Surrogate-model predictions

Formula & Symmetry & System & Theory & Remark & Result \\
\hline
4H-SiC & - & first-neighbour pair formed by a single Mn interstitial and C on the Si sublattice & ML-estimated HSE06 & shallow levels aren't counted & +3/+2 level, VBM-referenced 0.31 eV \\
WS2 & P63/mmc & In interstitial [+1], bulk 2H & ML-predicted HSE06 & - & migration barrier 1.43 eV \\
monoclinic HfO2 & - & La on Hf's site next to Li on Hf's site & ML-HSE06 & - & binding energy with pair and constituents neutral 1.52 eV \\
rhombohedral LaAlO3 & - & Mg at a site normally held by La directly beside Nb occupying one La site & ML-estimated HSE06 & - & fixed-charge binding energy (q = 0) 0.3 eV \\
cubic CeO2 & - & Sc_Ce-W_Ce pair & ML-estimated HSE06 & shallow levels aren't counted & energy of the 0/-1 transition above the valence band top 3.2 eV \\
tetragonal ZrO2 & - & Co on interstitial sites with charge +2 & surrogate HSE06 & - & migration barrier 2.27 eV \\
wurtzite AlN & - & nearest-neighbor pair of a Mn_i interstitial and a H interstitial & surrogate HSE06 & shallow levels aren't counted & transition level above valence band (0/-1) 4.34 eV \\
rutile SnO2 & - & Ca_Sn-Na_Sn pair & ML-predicted HSE06 & shallow levels aren't counted & transition level for -2/-3 relative to the VBM 1.97 eV \\
wurtzite GaN & - & complex of In on the Ga site and a Ga vacancy & ML-estimated HSE06 & shallow levels aren't counted & +1/0 ionization level above the VBM 0.69 eV \\
cubic BN & - & Be replacing a B atom paired with a Ge atom occupying a B site & estimated HSE06 & - & E_B (neutral) 6.41 eV \\
zinc-blende ZnTe & - & F_Te-V_Te pair [+1] & surrogate HSE06 & - & long-range migration barrier 1.99 eV \\
Hf0.5Zr0.5O2 in hafnia's polar orthorhombic form, with Hf and Zr in alternate (001) planes & - & nearest-neighbor pair of substitutional Sb on the Zr sublattice and Lu on the Zr site & ML-predicted HSE06 & shallow levels aren't counted & transition level above valence band (-2/-3) 5.44 eV \\
quartz-type GeO2 & - & complex of copper in place of one germanium atom and an iodine atom occupying an oxygen site & estimated HSE06 & shallow levels aren't counted & +1/0 level relative to the VBM 1.76 eV \\
α-Al2O3 & - & B_Al-N_O pair & ML-predicted HSE06 & shallow levels aren't counted & E(+1/0) − E_VBM 1.97 eV \\
tetragonal SrTiO3 & I4/mcm & La_Sr-Mn_Sr pair & ML-estimated HSE06 & shallow levels aren't counted & +2/+1 ionization level above the VBM 1.15 eV \\
zinc-blende GaP & - & first-neighbour pair formed by Na at a site normally held by Ga and Na on the Ga sublattice & ML-estimated HSE06 & shallow levels aren't counted & energy of the -1/-2 transition above the valence band top 0.68 eV \\
diamond cubic Si & Fd-3m & extra Cu atom between lattice sites and the Cu interstitial on neighbouring sites & surrogate HSE06 & - & binding energy (positive if they attract) (between neutral defects) 0.63 eV \\
YOF & R-3m & La(i) [+3], rhombohedral & ML-predicted r2SCAN & - & energy barrier for diffusion (excluding formation) 2.47 eV \\
anatase TiO2 & - & nearest-neighbour configuration of the Co_i defect and Al at a site normally held by Ti & surrogate HSE06 & - & pair binding energy (Al_Ti(0) + Co_i(+3) → Al_Ti–Co_i(+3)) 0.5 eV \\
litharge-type SnO & - & Br on O's site next to Fe on Sn's site & ML-estimated HSE06 & shallow levels aren't counted & location of ε(+2/+1) above the valence band edge 0.02 eV \\
diamond & - & vacancy-assisted Ca on C sites (with V_C), q = +2 & ML-predicted r2SCAN & - & energy barrier for diffusion (excluding formation) 7.03 eV \\
β-Si3N4 & - & substitutional B on the Si site in the first coordination shell of substitutional Ga on the N site & estimated HSE06 & shallow levels aren't counted & location of ε(+3/+1) above the valence band edge 0.85 eV \\
α-quartz SiO2 & - & 1NN complex of the C_Si substitutional defect with P substituting for O & ML-predicted HSE06 & shallow levels aren't counted & transition level above valence band (+2/+1) 1.45 eV \\
β-gallium sesquioxide & - & vanadium hopping between interstitial positions, charge state +5 & ML-predicted r2SCAN & - & migration barrier 1.1 eV \\